Estimates, from a fitted model

# ML-estimated volume per atom [Å³ per atom]; ML-estimated thermal conductivity [W/(m K)]; ML-estimated formation enthalpy per atom [eV/atom]; ML-estimated shear modulus [GPa]; ML-estimated melting point [K]
Cu1 Gd2 Pd2, 20.3 15.1 -0.69 26.9 1300
As2 K9 La1 O11, 18.25 1.23 -2.08 18.4 1200
Gd1 Mg1 Na1 O6 W1, 11.71 2.47 -2.86 70 1800
C6 Cl6 Cu1, 19.26 1.87 -0.11 5.5 480
F1 Ir3, 13.44 36.4 -0.28 117 1900
Sr8Mg7 (P213), 38.0 25.4 -0.06 11.0 880
K4Ba3Ge3Se11, 31.6 0.77 -1.33 11.4 1100
HgGdCdTe3 (Cmcm), 31.3 0.59 -0.84 16.6 1100
AgSN4O3F9, 13.85 0.80 -0.85 4.82 280
FeNaV2O7 (P21/c), 13.02 2.89 -2.24 35.2 1200
RbAl5H4O10, 9.63 3.77 -2.66 64 1300
C11H4F3NSe, 11.69 2.28 -0.20 5.4 540
MnH6C3.94Sr0.06Cl6O3, 15.87 1.60 -0.78 6.6 450
Cd2 H13 O13 Y3, 9.35 1.84 -1.79 26.7 910
Ce1 H5 I1 O7 Si1, 11.73 1.47 -1.92 23.8 860
Cl1 F4 Li1, 13.95 1.13 -1.50 7.9 310
SrHf0.7Zr0.3Ge2O7, 14.24 2.02 -2.76 45.0 1900
Li2HfW3O12, 11.38 2.84 -2.57 48.5 1500
Ag1 Ge2 S1 Sb1 Se3, 24.7 0.53 -0.28 15.0 810
In20 K3, 29.4 18.4 -0.13 10.7 500
Eu2 Li1 O6 Ru1, 11.67 3.15 -2.53 58 1700
CuH6C2SO6, 9.53 1.67 -0.92 14.3 520
Al5 Ce2 Ni3, 17.46 12.0 -0.60 52 1500
Cl1 Li1 Sb2 Se3, 25.7 0.66 -0.65 11.8 720
Ba1 Cr8 O14 (Pbam), 10.33 4.37 -2.43 89 2000
Cu2 N8 Pr1 Ru1 Sr2, 14.31 2.95 -0.39 43.6 1300
ZrNiSi, 14.94 8.9 -0.94 100 2000
Nb4 S11 Zn4, 19.40 1.91 -1.07 29.5 1400
Zn0.19Mg0.81Al2O4, 9.33 10.5 -3.36 114 2100
As2 F12 Ni1 O4 Se2, 14.39 1.15 -1.84 11.6 500
La1 Li3 Sb2, 22.7 2.43 -0.95 32.8 1400
KGe3NbO9 (P-6c2), 15.12 2.14 -2.19 34.9 1500